Formula & Space group & System & Functional & Remark & Formation energy for E$_{F}$ in the middle of the band gap [eV] \\
\hline
Ga4Sn3Ta3S20 & P1 & Zn on Ga's site, in the growth that favours it most & ML-r2SCAN with HSE06 band edges & further charges may be stable & 0.5 \\